A fitted model's guesses for possibly hypothetical materials.

[ML-r2SCAN+U] CaMoO12P3Zr (R3c), evaluated at temperature T = 300 K: isotopically pure lattice thermal conductivity = 1.3 W/(m K)